Estimates for ideal, clean interfaces

[ML-predicted r²SCAN+rVV10] Pmmn RuB₂ (110) covered by P6₂22 TaGe₂ (101̄0): work of separation = 3.1 J m⁻²
[ML-predicted r²SCAN+rVV10] P2₁/m HfSe₃ (001) covered by I4̄2m V₃S (110) (remark: this method failed a lab check: work of separation): work of separation = 1.6 J m⁻²
[ML-predicted r²SCAN+rVV10] P2/c Lu₂WO₆ (101) covered by P6̄m2 TaN (112̄0) (remark: this method failed a lab check: work of separation): work of separation = 2.3 J m⁻²
[ML-predicted r²SCAN+rVV10] P4/mmm TaRu (111) covered by Pnma NiGe (011): work of separation = 3.9 J m⁻²
[ML-predicted r²SCAN+rVV10] Cmcm SrSn (001) covered by Pm3̄m NiAl (110): work of separation = 1.4 J m⁻²
[ML-predicted r²SCAN+rVV10] Fm3̄m KH (100) covered by I4/mcm Mo₂B (211) (remark: this method failed a lab check: work of separation): work of separation = 1.2 J m⁻²
[ML-predicted r²SCAN+rVV10] Al (111) deposited on LaInO₃ (001) (orthorhombic perovskite structure) (remark: this method failed a lab check: a work of adhesion's change between two substrates): work of separation = 1.7 J m⁻²
[ML-predicted r²SCAN+rVV10] I4₁/amd SrCu₂O₂ (100) covered by P6₃/mmc Co (0001) (remark: this method failed a lab check: work of separation): work of separation = 1.4 J m⁻²
[ML-predicted r²SCAN+rVV10] La (001) deposited on Ta-ended TaN (0001) (tungsten carbide structure) (remark: this method has passed no lab check, and failed one on pairs that react): work of separation = 3 J m⁻²
[ML-predicted r²SCAN+rVV10] Pm3̄m LaZn (111) covered by P4₂/mnm RuO₂ (101): work of separation = 5.4 J m⁻²
[ML-predicted r²SCAN+rVV10] I4/mcm Pt₃Ge (112) covered by Pm3̄m CuAu₃ (110): work of separation = 2.9 J m⁻²
[ML-predicted r²SCAN+rVV10] P4/mmm MnPt (110) covered by I4/mcm Ta₅Ge₃ (110): work of separation = 3.9 J m⁻²